# Approximate values from a learned model for known or invented materials

Crystal	Symmetry	Functional	Longitudinal speed of sound [km s⁻¹]
Be2(BO3)(OH)	Pbca	ML-r²SCAN	8.71
Zr3Pt5	P4/mmm	ML-r²SCAN	4.43
ZrTa$_2$Zn	P4/mmm, #123	ML-r²SCAN	4.29
Ca$_{12}$Zn$_6$In	Im$\bar{3}$, #204	ML-r²SCAN	4.06
Al2Cu6Ge3	P-62m	ML-r²SCAN	4.72
FeV$_2$S$_6$	C2/m, #12	ML-r2SCAN+rVV10	4.48
cementite-type Pd$_3$Si	-	ML-r²SCAN	4.93
Cu$_4$MnSe$_5$	I$\bar{4}$, #82	ML-r²SCAN	3.95
α-potassium erbium double tungstate	-	ML-r²SCAN	4.70
CrNb$_4$S$_8$	C222, #21	ML-r²SCAN	5.70
Mg$_3$Ta$_3$Ir$_3$CO$_{20}$	P$\bar{3}$1c, #163	ML-r²SCAN	6.17
MnIr	P$\bar{6}$m2, #187	ML-r²SCAN	4.99
BaTiTeO$_6$	P$\bar{3}$1c, #163	ML-r²SCAN	5.58
C$_6$H$_6$TiNO$_3$S	P2$_1$/c, #14	ML-r2SCAN+rVV10	3.89
Sc$_2$Co$_2$C$_3$	C2/m, #12	ML-r²SCAN	7.73
U$_3$Au$_3$Sn$_4$	I$\bar{4}$3d, #220	ML-r²SCAN	3.40